Estimated by a model fitted to DFT

With surrogate r2SCAN+rVV10, we obtain for Be(0001) on ZrSiO4(100) (zircon structure) (remark: this method failed a lab check: a work of adhesion's change between two substrates) a work of separation W_sep of 0.82 J/m^2.
Calculations on a WC-type ZrTe(10-10)/rutile-type RuO2(100) stack with surrogate r2SCAN+rVV10 yield a work of separation W_sep of 0.44 J/m^2.